Estimates, from a fitted model

Columns: ML-estimated atomic volume Ω [Å³]; ML-estimated ΔH_f [eV/atom]; ML-estimated coefficient of thermal conductivity [W/(m K)]
CoBiAs (P21/c), 18.72, -0.13, 3.98
Fe1 O6 P1 Sm2, 12.01, -3.1, 2.32
As8 Cu1 W1, 19.67, -0.03, 3.02
Al1 Na1 O8 W2, 11.99, -2.5, 2.33
C2 Gd1 O16 P4 Rb3, 14.92, -2.6, 1.69
As2 Cu2 H1 O8 Rb1, 13.26, -1.4, 2.34
Pr0.2Ce1.8SeO2, 19.71, -3.4, 2.94
O3 Sb1 Y3, 18.56, -3.1, 2.25
SrBiBrS2, 27.5, -1.4, 0.71
Br3 Cd4 Sb2, 30.3, -0.56, 0.74
Br5 Rb3 Zn1, 35.7, -1.8, 0.65
Ru3 Si2 Tb2, 17.54, -0.79, 12.8
H2C6INO2F2 (Pnma), 13.60, -0.42, 1.66
KMoPO6, 14.28, -2.3, 2.37
Bi1 K9 O6, 21.6, -1.4, 1.16
CeNiGeH, 15.56, -0.73, 3.92
As2 Ca1 Fe1 In1 O7, 13.71, -1.9, 2.14
Li5 Rb1 Se3, 21.3, -1.4, 2.54
Na6 O8 S1 Si1, 12.61, -2.3, 1.76
Y2Na2WAl2O10, 11.46, -3.1, 2.18
Al1 Ge3 Li1 Se8, 25.6, -0.63, 0.89
ordered ScTe$_{1.5}$S$_{4.5}$, 24.3, -0.76, 1.81
Cl1 K1 Ni1 O4 Se1 (Pna2$_{1}$, #33), 17.07, -1.3, 2.09
Cl1 Co1 H4 P1 S3, 15.80, -0.39, 2.11